Surrogate-model predictions

{"compound": "Ga2O3", "space_group": "C2/m", "system": "vacancy-mediated cadmium diffusion, β-phase, on Ga's site, paired with a vacancy of Ga, charge -4", "method": "estimated HSE06", "kinetic barrier to long-range diffusion [eV]": 2.03}
{"compound": "YOF", "system": "-4 state of the Be_Y-V_Y pair, rhombohedral", "method": "ML-r2SCAN", "kinetic barrier to long-range diffusion [eV]": 2.47}
{"compound": "BN", "system": "Br_N-V_N pair with charge -1, hexagonal", "method": "estimated HSE06", "migration barrier [eV]": 5.74}
{"compound": "SnO", "space_group": "P4/nmm", "system": "Pt migration by the interstitial mechanism, tetragonal, charge +2", "method": "ML-estimated HSE06", "migration barrier [eV]": 1.1}
{"compound": "Ni", "space_group": "Fm-3m", "system": "P migration by the vacancy mechanism, fcc, on Ni's site, paired with a vacancy of Ni", "method": "ML-r2SCAN", "migration energy [eV]": 1.19}
{"compound": "HfO2", "system": "Re_int, q = +2, monoclinic", "method": "surrogate HSE06", "rate-limiting migration barrier [eV]": 3.27}
{"compound": "ZnSe", "space_group": "F-43m", "system": "Bi on interstitial sites in the +1 charge state, zinc-blende", "method": "ML-predicted HSE06", "energy barrier for diffusion (excluding formation) [eV]": 0.84}
{"compound": "SiC", "space_group": "F-43m", "system": "vacancy-mediated H_C (V_C partner) with charge +1, 3C", "method": "ML-r2SCAN", "migration energy [eV]": 3.01}
{"compound": "ZnO", "system": "+4 state of interstitial Ti atoms, wurtzite", "method": "ML-r2SCAN", "migration energy [eV]": 1.46}
{"compound": "NiSi2", "space_group": "Fm-3m", "system": "La migration by the vacancy mechanism, fluorite-type, on Si's site, paired with a vacancy of Si", "method": "ML-estimated r2SCAN", "migration barrier [eV]": 2.06}
{"compound": "wurtzite AlN", "system": "Fe(Al) diffusing via V(Al) [-4]", "method": "ML-predicted HSE06", "migration barrier [eV]": 2.33}
{"compound": "TiC", "system": "La substituting Ti and migrating via a Ti vacancy, rock-salt", "method": "ML-estimated r2SCAN", "migration barrier [eV]": 5.09}